Estimates from a network trained on simulations for possibly hypothetical materials (not first-principles results).

* InGaAs (In content 87.5%)/In0.1875Ga0.8125As0.375Sb0.625 heterostructure, (001) orientation, at the in-plane lattice constant of GaSb: ML-HSE06+SOC (remark: this method failed a lab check) CBM of In0.1875Ga0.8125As0.375Sb0.625 relative to In0.875Ga0.125As 0.46 eV
* Cd0.5Mg0.5S0.6875Te0.3125/Zn0.4375Mg0.5625S0.9375Te0.0625 heterostructure, (001) orientation, at the in-plane lattice constant of Zn0.625Cd0.375Se: ML-HSE06+SOC (remark: this method failed a lab check) CBM of Zn0.4375Mg0.5625S0.9375Te0.0625 relative to Cd0.5Mg0.5S0.6875Te0.3125 0.48 eV
* Al0.125Ga0.875As0.8125P0.1875/AlAs0.75Sb0.25 on GaAs(001): ML-HSE06+SOC (remark: this method failed a lab check) CBM of AlAs0.75Sb0.25 relative to Al0.125Ga0.875As0.8125P0.1875 -0.16 eV
* CdTe/ZnCdSe (Zn content 37.5%) heterostructure, (110) orientation, at the in-plane lattice constant of InP: ML-HSE06+SOC (remark: this method failed a lab check) CBM of Zn0.375Cd0.625Se relative to CdTe -0.38 eV